Estimated by a model fitted to DFT

[ML-estimated r2SCAN+rVV10] L12 NbRh3(100)/rhombohedral Ba3As2O8(01-12) interface (remark: this method failed a lab check: work of separation): work of separation = 1.09 J m⁻²
[ML-estimated r2SCAN+rVV10] face-centered cubic Rh(111)/trirutile ZnSb2O6(100) interface (remark: this method failed a lab check: work of separation): work of separation = 1.87 J m⁻²
[ML-estimated r2SCAN+rVV10] TaN(11-20) (P-6m2)/tetragonal CuAl2(101) interface: work of separation = 3.1 J m⁻²
[ML-estimated r2SCAN+rVV10] hexagonal Ti2GaC(0001)/hexagonal NiAs(10-11) interface: work of separation = 4.52 J m⁻²
[ML-estimated r2SCAN+rVV10] hexagonal ZrB2(10-11)/rhombohedral Sr2NBr(10-14) interface (remark: this method failed a lab check: work of separation): work of separation = 0.89 J m⁻²
[ML-estimated r2SCAN+rVV10] face-centered cubic Au(110)/rhombohedral KHoS2(10-11) interface (remark: this method failed a lab check: work of separation): work of separation = 0.87 J m⁻²
[ML-estimated r2SCAN+rVV10] L12 Ni3Si(100)/cubic SrS(100) interface (remark: this method failed a lab check: work of separation): work of separation = 1.43 J m⁻²
[ML-estimated r2SCAN+rVV10] Cu3Au-type VIr3(100)/hexagonal Nb3Te4(10-10) interface: work of separation = 2.61 J m⁻²
[ML-estimated r2SCAN+rVV10] hexagonal PtSb(10-10)/triclinic CaGe2O5(100) interface (remark: this method failed a lab check: work of separation): work of separation = 0.43 J m⁻²
[ML-estimated r2SCAN+rVV10] tetragonal MoO2(100)/tetragonal Pt2Si(100) interface: work of separation = 1.09 J m⁻²
[ML-estimated r2SCAN+rVV10] Fm-3m Au(111) on Cmce LaOS(110) (remark: this method failed a lab check: work of separation): work of separation = 0.82 J m⁻²
[ML-estimated r2SCAN+rVV10] P2/c Lu2WO6(100) on R-3 ZnSnF6(01-12): work of separation = 1.09 J m⁻²
[ML-estimated r2SCAN+rVV10] TiSi2(001) (Fddd)/tetragonal TiAlN2(001) [rock salt (100)] interface: work of separation = 2.53 J m⁻²
[ML-estimated r2SCAN+rVV10] Pm-3m CoAl(100) on I4/mmm Dy2O2Te(103) (remark: this method failed a lab check: work of separation): work of separation = 2.26 J m⁻²
[ML-estimated r2SCAN+rVV10] Fm-3m Rb2TeCl6(110) on Fm-3m GeTe(110): work of separation = 0.31 J m⁻²
[ML-estimated r2SCAN+rVV10] Pm-3m TbMg(100) on P63mc MgTe(11-20) (remark: this method failed a lab check: work of separation): work of separation = 1.44 J m⁻²